Machine-learning estimates, not calculations

estimated HSE06 predicts that Fe replacing a Ga atom paired with Mg in place of one Ga atom in CuAu-type InGaAs2 (an ordered alloy) has a binding energy of the neutral pair of 0.16 eV.
ML-predicted HSE06 predicts that a nearest-neighbor pair of Mo in place of one Zr atom and In replacing a Zr atom in monoclinic ZrO2 has a complex binding energy with E_F at mid-gap of 0.57 eV.
ML-predicted HSE06 gives a complex of a Sn atom occupying an Al site and a Li_i interstitial in α-Al2O3 (R-3c) a E_B (neutral) of 3.23 eV.
ML-predicted HSE06 predicts that a complex of a S atom occupying an O site and a Fe atom at an interstitial site in β-Ga2O3 (C2/m) (remark: shallow levels aren't counted) has a transition level above valence band (+2/+1) of 2.18 eV.
ML-predicted HSE06 gives Cd in place of one Si atom beside C substituting for O in Si2N2O (Cmc21) a binding energy for all-neutral constituents of 2.55 eV.
ML-HSE06 gives W at a site normally held by Zn and Fe at an interstitial site on neighbouring sites in ZnTe (F-43m) a pair binding energy at total charge 0 of 0.33 eV.
estimated HSE06 gives the As_Si-Na_i pair in β-Si3N4 a binding energy (positive if they attract) (Fermi level at mid-gap) of 0.03 eV.
ML-predicted HSE06 gives As occupying one Si site immediately neighbouring the N_Si substitutional defect in 4H-SiC an energy released by the reaction As_Si(+1) + N_Si(0) → As_Si–N_Si(+1) of 0.25 eV.